Surrogate-model predictions

SiGe, ordered as zinc blende (the real alloy is random), first-neighbour pair formed by substitutional Sb on the Si site and one Al atom in place of a host Si atom by ML-HSE06 → binding energy of the neutral pair 1.36 eV
β-Ga2O3 in C2/m, substitutional S on the O sublattice next to a F atom at an interstitial site by ML-predicted HSE06 → complex binding energy, S_O(+4) + F_i(-1) → S_O–F_i(+3) 2.31 eV
4H-SiC in P63mc, first-neighbour pair formed by the Ga_C substitutional defect and one Cu atom in place of a host Si atom by estimated HSE06 → equilibrium binding energy at the conduction band's bottom -0.75 eV
rutile SnO2 in P42/mnm, single C atom replacing O immediately neighbouring the Sn vacancy by ML-predicted HSE06 → binding energy (positive if they attract) (C_O(+2) + v_Sn(0) → C_O–v_Sn(+2)) 7.18 eV